Estimates from a network trained on simulations for materials that may not exist (not first-principles results)

Compound & Space group & Functional & Debye temperature from the mean phonon frequency [K] \\
\hline
B₂Cl₂Ge₄H₄Hg & C2/m & ML-r2SCAN+rVV10 & 1131 \\
Cl₃Mo₂O₁₃P₄ & P4₂/mmc & ML-r2SCAN+U & 900 \\